Calculated results with some random noise added

| crystal | space group | system | theory | remark | result |
|---|---|---|---|---|---|
| monoclinic HfO2 | - | single Si atom replacing Hf directly beside a single H interstitial | approximate HSE06 | - | pair binding energy (Si_Hf(0) + H_i(+1) → Si_Hf–H_i(+1)) 0.72 eV |
| HfZrO4 | Pc | La_Hf-N_O pair, an ordered alloy | approximate HSE06 | - | binding energy of the -2 complex -0.41 eV |
| wurtzite GaN | - | B atom occupying a Ga site next to a F_i interstitial | approximate HSE06 | B_Ga–F_i(+1) can rearrange into a lower defect; B_Ga–F_i can rearrange into a lower defect; the host may rearrange around B_Ga–F_i(+1); F_i can rearrange into a lower defect | association energy for B_Ga(0) + F_i(+1) → B_Ga–F_i(+1) 1.37 eV |
| 4H-SiC | - | complex of As on the Si sublattice and the Al_Si substitutional defect at nearest-neighbour separation | approximate HSE06 | - | binding energy for all-neutral constituents 3.11 eV |